Calculated results with some random noise added

Q: What does approximate DFT-HSE06 give for the indium–arsenic complex (In_Ga–As_Ga) in ZB gallium monoarsenide?
A: The complex binding energy (> 0 is attractive) for As_Ga^{•} + In_Ga^{×} ⇌ (As_Ga–In_Ga)^{•} is 0.38 eV.